Estimated by a model fitted to DFT

estimated r2SCAN run on BeO (space group P63mc), Pd migration by the interstitial mechanism, wurtzite, charge +2 finished: long-range migration barrier = 1.53 eV